Task: estimate the ML-r²SCAN and r²SCAN+rVV10 result for GeMo2O8 (P-3m1).
Answer: index of refraction 1.9

Task: estimate the ML-r²SCAN+rVV10 shifted to the HSE06 gap result for K3Bi2F9 (P-3m1).
Answer: n at 589 nm 1.6

Task: estimate the ML-r2SCAN meta-GGA result for AgRhSnSe4 (Imma).
Answer: estimated fundamental gap including spin–orbit effects 0.5 eV

Task: estimate the ML-r2SCAN meta-GGA result for GeBa$_{2}$IrO$_{8}$(100) surface (No. 65).
Answer: estimated surface bandgap E$_{g}$ 0.2 eV